Q: What does ML-r2SCAN+rVV10 give for melt-quenched amorphous antimony-selenium (22 at.% Sb and 78 at.% Se) (remark: a learned potential made the glass)?
A: The Young's modulus is 16.6 GPa.